Estimated by a model fitted to DFT

ML-predicted HSE06 hybrid DFT run on rutile TiO2 [P42/mnm], Sc on Ti's site next to interstitial Li finished: Eb (neutral pair from neutral constituents, isolated defects minus complex) = 3.11 eV
ML-predicted HSE06 hybrid DFT run on 2H-molybdenum(IV) sulfide, (Zr_{Mo} + Na_{i}) complex finished: Eb (Fermi energy at the conduction band edge, isolated defects minus complex) = 0.8 eV
estimated HSE06 hybrid DFT run on elemental silicon-I, (Al_{Si} + Au_{Si}) complex finished: Eb (Al_{Si}′ + Au_{Si}^{•} -> (Al_{Si}–Au_{Si})^{×}, isolated defects minus complex) = 1.14 eV
ML-estimated HSE06 hybrid DFT run on Cu2O [Pn-3m], Na on Cu's site next to interstitial H finished: Eb (Fermi energy at the conduction band edge, isolated defects minus complex) = 0.24 eV
surrogate HSE06 hybrid DFT run on monoclinic HfO2 [P21/c], F on O's site next to Li on Hf's site finished: Eb (F_{O}^{•} + Li_{Hf}′′′ -> (F_{O}–Li_{Hf})′′, isolated defects minus complex) = 1.43 eV
ML-predicted HSE06 hybrid DFT run on wurtzite zinc(II) oxide, (Si_{Zn} + N_{i}) complex finished: Eb (neutral pair from neutral constituents, isolated defects minus complex) = 2.5 eV
estimated HSE06 hybrid DFT run on C-type yttrium(III) oxide, (B_{Y} + Hf_{Y}) complex finished: Eb (B_{Y}^{••} + Hf_{Y}^{•} -> (B_{Y}–Hf_{Y})^{•••}, isolated defects minus complex) = -0.08 eV
ML-estimated HSE06 hybrid DFT run on cubic Sc2O3 [Ia-3], As on O's site next to Mg on Sc's site finished: Eb (As_{O}^{•••••} + Mg_{Sc}′ -> (As_{O}–Mg_{Sc})^{••••}, isolated defects minus complex) = 2.58 eV
ML-HSE06 hybrid DFT run on tetragonal stannous oxide, N dopant on an O site next to a vanadium interstitial defect finished: Eb (Fermi energy at the valence band edge, isolated defects minus complex) = 1.18 eV
surrogate HSE06 hybrid DFT run on monoclinic zirconium oxide [P21/c], (Y_{Zr} + O_{i}) complex finished: Eb (neutral pair from neutral constituents, isolated defects minus complex) = 1.01 eV
surrogate HSE06 hybrid DFT run on zinc-blende GaP [F-43m], Br on P's site next to Lu on Ga's site finished: Eb (Br_{P}^{••} + Lu_{Ga}^{×} -> (Br_{P}–Lu_{Ga})^{••}, isolated defects minus complex) = 0.26 eV
surrogate HSE06 hybrid DFT run on zinc-blende GaAs [F-43m], Ba on Ga's site next to Hf on Ga's site finished: Eb (Ba_{Ga}^{•} + Hf_{Ga}^{•} -> (Ba_{Ga}–Hf_{Ga})^{••}, isolated defects minus complex) = -0.03 eV